Machine-learning estimates for known or invented materials (not calculations)

A substitutional sulfur impurity at the fluorine site in F6 Rb2 Zr1 (P-62m) was studied in ML-r2SCAN with HSE06 band edges (remark: further charges may be stable), where its trap level Et − Ev (0/-1) equals 4.92 eV. Ni on O's site in Ba2P2TeO9 (P-1) was studied in ML-r2SCAN with HSE06 band edges (remark: further charges may be stable), where its trap level Et − Ev (0/-1) equals 3.35 eV. Within ML-hybrid DFT (HSE06), a substitutional bromine impurity at the oxygen site in Ca3 Mg1 O4 (Cmmm) (remark: further charges may be stable) is found to have a trap level Et − Ev (0/-1) of 5.56 eV. A substitutional lithium impurity at the calcium site in Ca3 Hg1 Se4 (P-43m) was studied in ML-r2SCAN+rVV10 with HSE06 band edges (remark: further charges may be stable), where its trap level Et − Ev (0/-1) equals 0.76 eV. A substitutional arsenic impurity at the sulfur site in Ag7 Nb1 S6 (P1) was studied in ML-r2SCAN+rVV10 with HSE06 band edges (remark: further charges may be stable), where its trap level Et − Ev (0/-1) equals 0.45 eV. Within ML-DD-RSH-CAM, a substitutional barium impurity at the potassium site in I6 K2 Te1 (P21/c) (remark: further charges may be stable) is found to have a trap level Et − Ev (0/-1) of 2.24 eV. A vacant arsenic site in As1 Hg1 S3 Sb1 (P-1) was studied in ML-hybrid DFT (HSE06) (remark: further charges may be stable), where its trap level Et − Ev (0/-1) equals 0.86 eV. A vacant cesium site in As1 Cs1 Hf1 S1 (P21/m) was studied in ML-r2SCAN+rVV10 with HSE06 band edges (remark: further charges may be stable), where its trap level Et − Ev (0/-1) equals 0.04 eV. Within ML-r2SCAN with HSE06 band edges, hydrogen in an interstitial position in B1 Cu1 Se2 (I-42d) (remark: further charges may be stable) is found to have a trap level Et − Ev (0/-1) of 0.64 eV. A vacant carbon site in C3 N6 Y2 (C2/m) was studied in ML-DD-RSH-CAM (remark: further charges may be stable), where its trap level Et − Ev (0/-1) equals 3.55 eV. Within ML-hybrid DFT (HSE06), Pd on S's site in Pd3As2S6 (P-3m1) (remark: further charges may be stable) is found to have a trap level Et − Ev (0/-1) of 0.99 eV. A cesium-on-cerium antisite in Ce2 Cl6 Cs1 (C2) was studied in ML-hybrid DFT (HSE06) (remark: further charges may be stable), where its trap level Et − Ev (0/-1) equals 0.44 eV. Within ML-r2SCAN with HSE06 band edges, C on P's site in MnP4 (Cc) (remark: further charges may be stable) is found to have a trap level Et − Ev (0/-1) of 0.62 eV. A copper-on-platinum antisite in lisiguangite (BiCuPtS3) was studied in ML-hybrid DFT (HSE06) (remark: further charges may be stable), where its trap level Et − Ev (0/-1) equals 0.93 eV. Within ML-hybrid DFT (HSE06), a substitutional niobium impurity at the tungsten site in La2 O22 Ru6 W3 (P1) (remark: further charges may be stable) is found to have a trap level Et − Ev (0/-1) of 0.34 eV. Within ML-hybrid DFT (HSE06), hydrogen in an interstitial position in Mo3 O12 Y2 (Pba2) (remark: further charges may be stable) is found to have a trap level Et − Ev (0/-1) of 4.78 eV.